Machine-learning estimates, not calculations

Compound, Theory, Remark, Work of separation [J/m²]
R-3 ZnPdF6(0001) on P63mc BeO(11-20), ML-r²SCAN+rVV10, -, 0.62
YCuO₂(112̄0) [P6₃/mmc] covered by calcium uranate (011̄2) [R3̄m], ML-r²SCAN+rVV10, -, 1.17
P63/mmc Ti2InN(0001) on R-3m Y2C(10-14), ML-r²SCAN+rVV10, -, 2.74
W(110) on NbN(001) (rock salt structure), ML-r²SCAN+rVV10, "this method has passed no lab check, and failed one on pairs that react", 3.45